Estimated by a model fitted to DFT

I4/mmm TiAl3(101) on P4/mbm Nb3Si2(111) was studied in ML-estimated r2SCAN+rVV10, where its work of separation equals 3.83 J/m².
Within ML-estimated r2SCAN+rVV10, a film of LaCd(100) [Pm-3m] on Pd20Te7(01-12) [R-3] is found to have a work of separation of 3.25 J/m².
a film of PtCoO2(0001) [R-3m] on Lu2Si2O7(010) [C2/m] was studied in ML-estimated r2SCAN+rVV10 (remark: this method failed a lab check: work of separation), where its work of separation equals 1.96 J/m².
Im-3m Fe(110) on Aem2 Bi2TeO5(100) was studied in ML-estimated r2SCAN+rVV10 (remark: this method failed a lab check: work of separation), where its work of separation equals 2.07 J/m².